According to ML-r2SCAN, an isolated Sb impurity in bcc molybdenum has a heat of solution from its element of 0.7 eV.

At the ML-r²SCAN+rVV10 level, bilayer NaAuI4 (remark: this method failed a lab check) shows a work of separation of 0.24 J/m².

According to ML-r²SCAN, quasi-harmonic to first order, monoclinic La2SiO4S (C2/m, No. 12) has a mean linear thermal expansion at 300 K by r2SCAN of 9 10⁻⁶/K.

According to ML-r2SCAN, a (1 1 6)-oriented surface of tetragonal Ni7ScSi2 (I4/mmm, No. 139) has a surface energy of 2.0 J/m².